Estimated by a model fitted to DFT

monoclinic zirconium(IV) oxide, La substituting for Zr adjacent to the Mn interstitial / ML-predicted HSE06 hybrid DFT (remark: shallow levels aren't counted) / charge-state transition level (3+/2+) referenced to the VBM: 1.45 eV
sapphire (aluminum(III) oxide), As substituting for O adjacent to the C interstitial / ML-predicted HSE06 hybrid DFT (remark: shallow levels aren't counted) / charge-state transition level (7+/5+) referenced to the VBM: 0.45 eV
indium gallium zinc oxide in P2/m, Sr substituting for Zn adjacent to a Zn antisite on the Ga site, an ordered alloy / surrogate HSE06 hybrid DFT (remark: shallow levels aren't counted) / charge-state transition level (0/−) referenced to the VBM: 0.74 eV
A-type lanthanum sesquioxide, Cd substituting for La adjacent to an O vacancy / estimated HSE06 hybrid DFT (remark: shallow levels aren't counted) / charge-state transition level (−/2−) referenced to the VBM: 4.97 eV
β-trisilicon tetranitride in P63/m, Sb substituting for Si adjacent to a Si antisite on the N site / surrogate HSE06 hybrid DFT / pairing energy for Sb(Si)⁺ + Si(N)²⁺ + h⁺ ⇌ (Sb(Si)–Si(N))⁴⁺ (> 0 is attractive): 0.59 eV
h-boron nitride, K substituting for B adjacent to a N antisite on the B site / ML-estimated HSE06 hybrid DFT / pairing energy for neutral defects (> 0 is attractive): 3.3 eV
gallium monoarsenide, vacancy-assisted diffusion of substitutional Fe on Ga sites, q=-3 / surrogate r2SCAN meta-GGA / migration barrier: 1.95 eV
hafnium zirconate in Pc, Ga substituting for Hf adjacent to interstitial O, an ordered alloy / ML-predicted HSE06 hybrid DFT / pairing energy for Ga(Hf)³⁻ + O(i)²⁻ ⇌ (Ga(Hf)–O(i))⁵⁻ (> 0 is attractive): 0.01 eV
monoclinic hafnium(IV) oxide in P21/c, F substituting for O adjacent to La substituting for Hf / ML-estimated HSE06 hybrid DFT / pairing energy for F(O)⁺ + La(Hf)⁰ ⇌ (F(O)–La(Hf))⁺ (> 0 is attractive): 0.33 eV
zinc monoxide, F substituting for O adjacent to the Co interstitial / ML-estimated HSE06 hybrid DFT / pairing energy for neutral defects (> 0 is attractive): -0.55 eV
indium monophosphide, Ga substituting for In adjacent to the H interstitial / estimated HSE06 hybrid DFT / pairing energy for Ga(In)⁰ + H(i)⁺ ⇌ (Ga(In)–H(i))⁺ (> 0 is attractive): 0.24 eV
rutile germanium(IV) oxide in P42/mnm, S substituting for O adjacent to Y substituting for Ge / surrogate HSE06 hybrid DFT (remark: shallow levels aren't counted) / charge-state transition level (5+/3+) referenced to the VBM: 0.73 eV
germanium, substitutional Zn dopant adjacent to the H interstitial / ML-HSE06 hybrid DFT / pairing energy for Fermi energy at mid-gap (> 0 is attractive): 1.1 eV
4H-carborundum in P63mc, Bi substituting for Si adjacent to the H interstitial / surrogate HSE06 hybrid DFT / pairing energy for neutral defects (> 0 is attractive): 2.42 eV
gallium monophosphide, P vacancy adjacent to the vanadium interstitial / surrogate HSE06 hybrid DFT / pairing energy for V(P)⁰ + vanadium(i)⁺ ⇌ (V(P)–vanadium(i))⁺ (> 0 is attractive): 1.89 eV
anatase titanium(IV) oxide, F substituting for O adjacent to Mg substituting for Ti / ML-estimated HSE06 hybrid DFT (remark: shallow levels aren't counted) / charge-state transition level (2+/+) referenced to the VBM: 0.67 eV